| Formula | Space group | Theory | Colour CIELAB (L*) |
|---|---|---|---|
| Nb2CrGe2 | P4/mbm | ML-r²SCAN | 76.3 |